{"formula": "Pb(001)/YOF(0001)", "xc": "ML-r2SCAN+rVV10", "remark": "this method failed a lab check", "work of separation [J/m²]": 0.28}
{"formula": "Os(0001) on TiO2-ended SrTiO3(001) (cubic perovskite structure)", "xc": "ML-r2SCAN+rVV10", "remark": "this method failed a lab check", "work of separation [J/m²]": 1.76}
{"formula": "Re(0001)/Nb2C(0001)", "xc": "ML-r2SCAN+rVV10", "remark": "this method failed a lab check", "work of separation [J/m²]": 5.64}
{"formula": "Pb(001) on MgWO4(−111) (wolframite structure)", "xc": "ML-r2SCAN+rVV10", "remark": "this method failed a lab check", "work of separation [J/m²]": 0.32}
{"formula": "Ni(111) on Mg-ended MgB2(0001) (aluminium diboride structure)", "xc": "ML-r2SCAN+rVV10", "remark": "this method failed a lab check", "work of separation [J/m²]": 3.53}
{"formula": "Sr(111)/RuO2(101)", "xc": "ML-r2SCAN+rVV10", "remark": "this method failed a lab check", "work of separation [J/m²]": 3.23}
{"formula": "Cd(0001)/PtCoO2(01−12)", "xc": "ML-r2SCAN+rVV10", "remark": "this method failed a lab check", "work of separation [J/m²]": 1.49}
{"formula": "Co(0001)/NiGe(011)", "xc": "ML-r2SCAN+rVV10", "remark": "this method failed a lab check", "work of separation [J/m²]": 2.88}
{"formula": "Al(111)/BaO(110)", "xc": "ML-r2SCAN+rVV10", "remark": "this method failed a lab check", "work of separation [J/m²]": 1.38}
{"formula": "Rh(001)/ZnGa2O4(001)", "xc": "ML-r2SCAN+rVV10", "remark": "this method failed a lab check", "work of separation [J/m²]": 1.59}
{"formula": "Hf(0001)/LaAlO3(11−20)", "xc": "ML-r2SCAN+rVV10", "remark": "this method failed a lab check", "work of separation [J/m²]": 2.14}
{"formula": "CuZn(110)/NbN(001)", "xc": "ML-r2SCAN+rVV10", "remark": "this method failed a lab check", "work of separation [J/m²]": 1.85}
{"formula": "Ca(111)/rock salt-structured TaN(001)", "xc": "ML-r2SCAN+rVV10", "remark": "this method failed a lab check", "work of separation [J/m²]": 1.69}
{"formula": "Cr(110)/WSi2(110)", "xc": "ML-r2SCAN+rVV10", "remark": "this method failed a lab check", "work of separation [J/m²]": 4.52}
{"formula": "TiN(001)/Nb-terminated NbB2(0001)", "xc": "ML-r2SCAN+rVV10", "remark": "this method failed a lab check", "work of separation [J/m²]": 3.08}
{"formula": "CuAu(101)/B-terminated ReB2(0001)", "xc": "ML-r2SCAN+rVV10", "remark": "this method failed a lab check", "work of separation [J/m²]": 2.07}